At the ML-r²SCAN level, Sr2LaZrNi2S6 (Cmm2) shows a Debye temperature of 326 K.

According to ML-r²SCAN, Ba$_4$NiPt$_2$Ag (P321, No. 150) has a Debye temperature of 124 K.

At the ML-r²SCAN level, Rh2TiAu3 (P4/mmm) shows a Debye temperature of 241 K.

According to ML-r²SCAN, AgTi$_4$S$_8$ (F$\bar{4}$3m, No. 216) has a Debye temperature of 327 K.

At the ML-r²SCAN level, Li$_2$AlS$_3$ (Cc, No. 9) shows a Debye temperature of 358 K.

At the ML-r²SCAN level, Sc$_3$Ni$_8$Pt (R3m, No. 160) shows a Debye temperature of 430 K.

According to ML-r²SCAN, KZrCr$_2$NO$_8$ (P31m, No. 157) has a Debye temperature of 306 K.

According to ML-r²SCAN, FeNi$_6$B$_5$ (P4mm, No. 99) has a Debye temperature of 631 K.

According to ML-r²SCAN, Nb$_5$VIr$_6$ (Immm, No. 71) has a Debye temperature of 373 K.

At the ML-r²SCAN level, CoZnIn (C2/m) shows a Debye temperature of 299 K.

At the ML-r²SCAN level, Li$_5$Zn$_4$Al (P4/mmm, No. 123) shows a Debye temperature of 403 K.

According to ML-r²SCAN, Nd$_8$Sr$_7$O$_{19}$ (C2/c, No. 15) has a Debye temperature of 376 K.

At the ML-r²SCAN level, CaCoGaAl (Pmmm, No. 47) shows a Debye temperature of 394 K.

According to ML-r²SCAN, Ti$_7$Si$_2$Ni$_3$SnSb$_5$ (I4/mmm, No. 139) has a Debye temperature of 389 K.

At the ML-r2SCAN+rVV10 level, Mg$_3$CdPb$_8$S$_{10}$O$_2$ (R$\bar{3}$, No. 148) shows a Debye temperature of 205 K.

According to ML-r2SCAN+rVV10, NaTi$_3$Sb$_5$ (P6/mmm, No. 191) has a Debye temperature of 206 K.

According to ML-r²SCAN, Mg$_2$FePdN (P4/mmm, No. 123) has a Debye temperature of 464 K.

At the ML-r²SCAN level, Ir3Ru (Cmcm) shows a Debye temperature of 439 K.

According to ML-r²SCAN, Zn$_8$Rh (I4/mmm, No. 139) has a Debye temperature of 292 K.

At the ML-r²SCAN level, PtPdAgGa (F$\bar{4}$3m, No. 216) shows a Debye temperature of 196 K.

At the ML-r²SCAN level, ScTiSn$_4$Zn$_2$ (P4/mmm, No. 123) shows a Debye temperature of 261 K.

According to ML-r²SCAN, Ta$_7$Nb$_8$IrC$_{16}$ (P$\bar{1}$, No. 2) has a Debye temperature of 629 K.

According to ML-r²SCAN, Rh2BiB2 (I4/mmm) has a Debye temperature of 267 K.

At the ML-r²SCAN level, CuZn35O36 (P3m1) shows a Debye temperature of 406 K.

According to ML-r²SCAN, Ti$_{16}$WC$_7$O$_6$ (R$\bar{3}$m, No. 166) has a Debye temperature of 719 K.

At the ML-r²SCAN level, Ni$_3$CoO$_7$ (P$\bar{1}$, No. 2) shows a Debye temperature of 598 K.

According to ML-r2SCAN+U, Ca$_6$As$_3$IrSe$_{12}$ (R$\bar{3}$, No. 148) has a Debye temperature of 234 K.

According to ML-r²SCAN, Zr2Ti2Co3 (C2/m) has a Debye temperature of 356 K.

At the ML-r²SCAN level, Au$_5$Mn$_3$ (P4/mmm, No. 123) shows a Debye temperature of 193 K.

At the ML-r2SCAN+rVV10 level, Tl(TeO$_3$)Fe (P2$_1$/c, No. 14) shows a Debye temperature of 201 K.

At the ML-r2SCAN+rVV10 level, LiCuGa$_2$Te$_2$Se$_2$ (C2, No. 5) shows a Debye temperature of 235 K.

At the ML-r2SCAN+rVV10 level, C$_{16}$H$_8$S$_4$Se$_4$ (P$\bar{1}$, No. 2) shows a Debye temperature of 222 K.